Properties predicted by machine learning for known or invented materials.

Compound  Symmetry  Functional  Result
cubic Dy3ScS6  Ia-3  ML-DFT-r2SCAN  electronic contribution to the dielectric constant from r2SCAN 5.75
trigonal CdRuTeO6  P-31c  ML-DFT-r2SCAN  electronic contribution to the dielectric constant from r2SCAN 6.01
orthorhombic Ba3AlPS7  Pnma  ML-r2SCAN and r2SCAN+rVV10  high-frequency relative permittivity 4.55
monoclinic HfAgGe8Bi8O31  C2/m  ML-r2SCAN and HSE06  high-frequency relative permittivity 4.65
triclinic Ta2TlCu2O4F7  P1  ML-r2SCAN and HSE06  high-frequency relative permittivity 3.10
KCuCd2S4  Pmn21  ML-DFT-r2SCAN  electronic contribution to the dielectric constant from r2SCAN 7.23
perovskite CaHfS3  -  ML-DFT-HSE06  high-frequency relative permittivity 6.93
Fr6BeCrPbO8  P63mc  ML-DFT-r2SCAN  high-frequency relative permittivity 3.52
monoclinic SrZnGe2O6  C2/c  ML-DFT-HSE06  high-frequency relative permittivity 3.24
orthorhombic Cs3Gd(CO3)3  Ama2  ML-r2SCAN and HSE06  high-frequency relative permittivity 2.58
cubic P4O3Se6  F-43m  ML-DFT-r2SCAN  electronic contribution to the dielectric constant from r2SCAN 4.17
Ca3MgTe2O2  P42/mmc  ML-DFT-HSE06  high-frequency relative permittivity 5.22
RbHoW2O8  C2/c  ML-DFT-r2SCAN  high-frequency relative permittivity 4.06
Ba4CoAu2O9  Pc  ML-DFT-r2SCAN  electronic contribution to the dielectric constant from r2SCAN 5.26
orthorhombic La4HfPtS5O5  Pnma  ML-DFT-HSE06  high-frequency relative permittivity 6.09
cubic Rb3Be2Br5F2  Fm-3m  ML-r2SCAN and r2SCAN+rVV10  high-frequency relative permittivity 2.50
hexagonal Hg3V2O6  P-6m2  ML-DFT-r2SCAN  high-frequency relative permittivity 7.75
orthorhombic Sc2TiO5  Pnma  ML-DFT-r2SCAN  high-frequency relative permittivity 4.99
Si4S7O  Ibam  ML-DFT-HSE06  high-frequency relative permittivity 3.66
orthorhombic Si11C  Pmna  ML-DFT-r2SCAN  electronic contribution to the dielectric constant from r2SCAN 11.9
hexagonal Ba3Sc2WO9  P63mc  ML-DFT-HSE06  high-frequency relative permittivity 4.13
rhombohedral SO3  R-3c  ML-DFT-r2SCAN  high-frequency relative permittivity 4.75
monoclinic CuMn2(PO4)3  P21/c  ML-DFT-r2SCAN  high-frequency relative permittivity 4.08
CsFe8Bi14Ir7O44  Pm  ML-DFT-HSE06  high-frequency relative permittivity 6.49
Sn2O(SO4)  P-421c  ML-r2SCANh  high-frequency relative permittivity 3.42
tetragonal MgTiNi2Sb2  I-42d  ML-DFT-r2SCAN  high-frequency relative permittivity 21.1
orthorhombic La2MgGeS6  Pca21  ML-DFT-HSE06  high-frequency relative permittivity 5.89
monoclinic Ba2RhF7  P21/c  ML-DFT-HSE06  high-frequency relative permittivity 2.52
tetragonal Ba2BeSe8S4  P-4m2  ML-DFT-r2SCAN  high-frequency relative permittivity 5.84
triclinic RbY(TeO3)Cl2  P-1  ML-DFT-r2SCAN  high-frequency relative permittivity 2.89
monoclinic LaYSb2O8  Cm  ML-DFT-HSE06  high-frequency relative permittivity 3.80
Na2HgBr4  Fd-3m  ML-DFT-r2SCAN  electronic contribution to the dielectric constant from r2SCAN 3.34